Estimated by a model fitted to DFT

At the ML-estimated r²SCAN+rVV10 level, the SrSn2As2(0001) (R-3m)/Ta2N(11-2-1) (P-31m) interface shows a work of separation per unit area of 1.4 J/m^2.
At the ML-estimated r²SCAN+rVV10 level, La(001)/orthorhombic perovskite-structured NaTaO3(010) (remark: this method failed a lab check: a work of adhesion's change between two substrates) shows an interface separation energy of 1.2 J/m^2.
At the ML-estimated r²SCAN+rVV10 level, the IrO2(110) (P4_2/mnm)/TaNi2(112) (I4/mmm) interface shows a work of separation per unit area of 4.9 J/m^2.
At the ML-estimated r²SCAN+rVV10 level, the Zr5Si3(10-10) (P6_3/mcm)/AlInP2(112) (P-4m2) [zincblende (110)] interface (remark: this method failed a lab check: work of separation) shows a work of separation per unit area of 2.5 J/m^2.
At the ML-estimated r²SCAN+rVV10 level, the BaHBr(001) (P4/nmm)/NaF(100) (Fm-3m) interface shows a work of separation per unit area of 0.2 J/m^2.
At the ML-estimated r²SCAN+rVV10 level, the TmTl(100) (Pm-3m)/Au(111) (Fm-3m) interface shows a work of separation per unit area of 3.3 J/m^2.
According to ML-estimated r²SCAN+rVV10, Fm-3m Cu(110) on I-42d CdGeAs2(101) (remark: this method failed a lab check: work of separation) has a work of separation per unit area of 1.7 J/m^2.
According to ML-estimated r²SCAN+rVV10, the FeSn(20-21) (P6/mmm)/Ti(0001) (P6_3/mmc) interface has a work of separation per unit area of 3.6 J/m^2.
At the ML-estimated r²SCAN+rVV10 level, the ZrNi3(10-10) (P6_3/mmc)/TiO2(101) (I4_1/amd) interface (remark: this method failed a lab check: work of separation) shows a work of separation per unit area of 2 J/m^2.
According to ML-estimated r²SCAN+rVV10, the K2PdCl6(111) (Fm-3m)/BN(0001) (P6_3/mmc) interface has a work of separation per unit area of 0.3 J/m^2.
According to ML-estimated r²SCAN+rVV10, the CoGa(110) (Pm-3m)/VNi3(112) (I4/mmm) interface has a work of separation per unit area of 4.3 J/m^2.
According to ML-estimated r²SCAN+rVV10, the ScGe(001) (Cmcm)/Ta2O5(100) (C2/c) interface (remark: this method failed a lab check: work of separation) has a work of separation per unit area of 1.5 J/m^2.